* a-La–Zr–O (31.2 at.% La, 7.3 at.% Zr and 61.5 at.% O): ML-r²SCAN+rVV10 (remark: a learned potential made the glass) mean coordination of the cations 6.44
* a-Si–Sc–O–N (32.7 at.% Si, 3.2 at.% Sc, 51.9 at.% O and 12.2 at.% N): ML-r²SCAN+rVV10 (remark: a learned potential made the glass) mean coordination of the cations 4.08
* amorphous Zr58Mg22Y20 oxide: ML-r²SCAN+rVV10 (remark: a learned potential made the glass) mean coordination of the cations 6.11
* a-B–La–O (38.8 at.% B, 1.2 at.% La and 60 at.% O): ML-r²SCAN+rVV10 (remark: a learned potential made the glass) mean coordination of the cations 3.41
* amorphous Fe82B18 oxynitride with 23% N: ML-r²SCAN+rVV10 (remark: a learned potential made the glass) mean coordination of the cations 4.43
* amorphous Ta84La8Hf8 oxide: ML-r²SCAN+rVV10 (remark: a learned potential made the glass) mean coordination of the cations 5.86
* a-Ta–Nb–O (25.1 at.% Ta, 3.4 at.% Nb and 71.4 at.% O): ML-r²SCAN+rVV10 (remark: a learned potential made the glass) mean coordination of the cations 5.62
* a-Si–Ga–Lu–O–N (26.2 at.% Si, 8.5 at.% Ga, 0.71 at.% Lu, 61.36 at.% O and 3.23 at.% N): ML-r²SCAN+rVV10 (remark: a learned potential made the glass) mean coordination of the cations 4.06
* a-Al–Hf–Mg–Si–O–N (25.8 at.% Al, 7.5 at.% Hf, 3.6 at.% Mg, 2.8 at.% Si, 55.6 at.% O and 4.8 at.% N): ML-r²SCAN+rVV10 (remark: a learned potential made the glass) mean coordination of the cations 4.82
* a-Zn–Al–Si–O (38 at.% Zn, 5.6 at.% Al, 3.3 at.% Si and 53.1 at.% O): ML-r²SCAN+rVV10 (remark: a learned potential made the glass) mean coordination of the cations 4.13
* a-Al–La–Ba–O (31.7 at.% Al, 5.7 at.% La, 3.3 at.% Ba and 59.3 at.% O): ML-r²SCAN+rVV10 (remark: a learned potential made the glass) mean coordination of the cations 5.03
* a-Zn–O–N (56.8 at.% Zn, 16 at.% O and 27.2 at.% N): ML-r²SCAN+rVV10 (remark: a learned potential made the glass) mean coordination of the cations 4.05
* amorphous Si50B22Al17Ge11 oxide: ML-r²SCAN+rVV10 (remark: a learned potential made the glass) mean coordination of the cations 3.80
* amorphous Mo58Al25Pb17 oxide: ML-r²SCAN+rVV10 (remark: a learned potential made the glass) mean coordination of the cations 5.06
* a-Si–Al–Ta–O–N (19.1 at.% Si, 19.1 at.% Al, 2.4 at.% Ta, 32 at.% O and 27.3 at.% N): ML-r²SCAN+rVV10 (remark: a learned potential made the glass) mean coordination of the cations 4.24
* a-Mg–Si–O (42.9 at.% Mg, 4.8 at.% Si and 52.4 at.% O): ML-r²SCAN+rVV10 (remark: a learned potential made the glass) mean coordination of the cations 4.64
* a-Ti–Nb–O (16.4 at.% Ti, 14.5 at.% Nb and 69.1 at.% O): ML-r²SCAN+rVV10 (remark: a learned potential made the glass) mean coordination of the cations 5.61
* amorphous Si51Sn49 oxynitride with 50% N: ML-r²SCAN+rVV10 (remark: a learned potential made the glass) mean coordination of the cations 4.60
* a-Si–B–Al–Ca–O (24.9 at.% Si, 6 at.% B, 2.1 at.% Al, 2.5 at.% Ca and 64.5 at.% O): ML-r²SCAN+rVV10 (remark: a learned potential made the glass) mean coordination of the cations 3.96
* a-Hf–Nb–Bi–O (20.3 at.% Hf, 8.2 at.% Nb, 4.2 at.% Bi and 67.3 at.% O): ML-r²SCAN+rVV10 (remark: a learned potential made the glass) mean coordination of the cations 6.20
* a-Te–B–Zr–O (18.7 at.% Te, 12 at.% B, 4.6 at.% Zr and 64.7 at.% O): ML-r²SCAN+rVV10 (remark: a learned potential made the glass) mean coordination of the cations 4.09
* a-Zr–W–O–N (25.6 at.% Zr, 8.1 at.% W, 47.7 at.% O and 18.6 at.% N): ML-r²SCAN+rVV10 (remark: a learned potential made the glass) mean coordination of the cations 5.96
* amorphous Hf47Sr40La13 oxide: ML-r²SCAN+rVV10 (remark: a learned potential made the glass) mean coordination of the cations 6.19
* a-Si–Ca–O–N (26.7 at.% Si, 12 at.% Ca, 53.4 at.% O and 8 at.% N): ML-r²SCAN+rVV10 (remark: a learned potential made the glass) mean coordination of the cations 4.63